Crystal & Theory & Remark & Energy of formation per atom [eV atom⁻¹] \\
\hline
68.8SiO$_{2}$–27.4Al$_{2}$O$_{3}$–3.8TiO$_{2}$ glass (mol%) & ML-DFT (r2SCAN) & a learned potential made the glass & -3.0 \\
amorphous Si83Ti12Al5 oxide & ML-DFT (r2SCAN) & a learned potential made the glass & -3.0 \\
La$_{0.45}$Al$_{0.31}$Si$_{0.24}$O$_{1.119}$N$_{0.334}$ glass & ML-DFT (r2SCAN) & a learned potential made the glass & -2.9 \\
Si$_{0.48}$Al$_{0.26}$Sc$_{0.16}$Mg$_{0.1}$O$_{1.314}$N$_{0.25}$ glass & ML-DFT (r2SCAN) & a learned potential made the glass & -2.8 \\
Si$_{32}$Sb$_{37}$S$_{31}$ glass & ML-r2SCAN+D3 & a learned potential made the glass & -0.2 \\
Si$_{21}$Sb$_{11}$Ge$_{9}$Se$_{49}$Te$_{10}$ glass & ML-r2SCAN+D3 & a learned potential made the glass & -0.2 \\
Ge$_{16}$Se$_{67}$Te$_{17}$ glass & ML-r2SCAN+D3 & a learned potential made the glass & 0.0 \\
amorphous Si70Y13Sc9Ti8 oxynitride with 5% N & ML-DFT (r2SCAN) & a learned potential made the glass & -3.0 \\
24.1Al$_{2}$O$_{3}$–21.9La$_{2}$O$_{3}$–36.5GeO$_{2}$–17.5TiO$_{2}$ glass (mol%) & ML-DFT (r2SCAN) & a learned potential made the glass & -3.1 \\
Si$_{0.55}$Ti$_{0.24}$Ta$_{0.21}$O$_{1.748}$N$_{0.238}$ glass & ML-DFT (r2SCAN) & a learned potential made the glass & -2.7 \\
Ge$_{32}$Si$_{6}$S$_{62}$ glass & ML-r2SCAN+D3 & a learned potential made the glass & -0.3 \\
amorphous Si65Sc24Ti11 oxynitride with 19% N & ML-DFT (r2SCAN) & a learned potential made the glass & -2.7 \\
63.8SiO$_{2}$–28.1MgO–8.1Al$_{2}$O$_{3}$ glass (mol%) & ML-DFT (r2SCAN) & a learned potential made the glass & -2.9 \\
22.7Sc$_{2}$O$_{3}$–36.8SrO–34.4MgO–6.1SiO$_{2}$ glass (mol%) & ML-DFT (r2SCAN) & a learned potential made the glass & -3.2 \\
As$_{48}$Si$_{14}$Se$_{31}$Te$_{7}$ glass & ML-r2SCAN+D3 & a learned potential made the glass & -0.1 \\
amorphous Sb13Ge11Si9S67 & ML-r2SCAN+D3 & a learned potential made the glass & -0.3 \\
49.4TiO$_{2}$–17.6La$_{2}$O$_{3}$–32.9SiO$_{2}$ glass (mol%) & ML-DFT (r2SCAN) & a learned potential made the glass & -3.2 \\
41.8La$_{2}$O$_{3}$–58.2SiO$_{2}$ glass (mol%) & ML-DFT (r2SCAN) & a learned potential made the glass & -3.4 \\
Ge$_{41}$Te$_{13}$S$_{46}$ glass & ML-r2SCAN+D3 & a learned potential made the glass & -0.2 \\
amorphous Si69La31 oxide & ML-DFT (r2SCAN) & a learned potential made the glass & -3.2 \\
Ge$_{22}$Te$_{78}$ glass & ML-r2SCAN+D3 & a learned potential made the glass & 0.1 \\
Si$_{0.55}$Y$_{0.36}$Ta$_{0.09}$O$_{1.548}$N$_{0.211}$ glass & ML-DFT (r2SCAN) & a learned potential made the glass & -3.0 \\
amorphous Al43Mg35Si22 oxide & ML-DFT (r2SCAN) & a learned potential made the glass & -3.0 \\
Ge$_{26}$Ga$_{21}$Se$_{42}$Te$_{11}$ glass & ML-r2SCAN+D3 & a learned potential made the glass & -0.3 \\
30.4Y$_{2}$O$_{3}$–29.6Al$_{2}$O$_{3}$–28.8SiO$_{2}$–11.2TiO$_{2}$ glass (mol%) & ML-DFT (r2SCAN) & a learned potential made the glass & -3.4 \\
amorphous Si69Y31 oxynitride with 21% N & ML-DFT (r2SCAN) & a learned potential made the glass & -2.8 \\
In$_{5}$As$_{11}$S$_{39}$Se$_{45}$ glass & ML-r2SCAN+D3 & a learned potential made the glass & 0.0 \\
amorphous SiTiO$_{x}$N$_{y}$ (Si:Ti = 71:29, O:N = 80:20) & ML-DFT (r2SCAN) & a learned potential made the glass & -2.5 \\
Ge$_{16}$Si$_{7}$Te$_{77}$ glass & ML-r2SCAN+D3 & a learned potential made the glass & 0.1 \\
Si$_{10}$As$_{5}$Te$_{70}$Se$_{15}$ glass & ML-r2SCAN+D3 & a learned potential made the glass & 0.0 \\
Si$_{0.88}$Y$_{0.12}$O$_{1.689}$N$_{0.167}$ glass & ML-DFT (r2SCAN) & a learned potential made the glass & -2.8 \\
Si$_{0.79}$Sc$_{0.13}$Y$_{0.08}$O$_{1.263}$N$_{0.421}$ glass & ML-DFT (r2SCAN) & a learned potential made the glass & -2.5 \\